According to ML-r2SCAN, Ca2Ni3Zn (R-3m) has a plasma frequency of 3.8 eV.